Estimates from a network trained on simulations for materials that may not exist (not calculations)

tetragonal Sn₂Co₆V₅Li₂Sb₅ (I4̄m2) / ML-DFT (r2SCAN) / size of the spin polarisation at Fermi level: 79.3 %
tetragonal FeGeTaO₆ (P4₂nm) / ML-r²SCAN+U / electron mass (in the ab plane): 6.3 m_e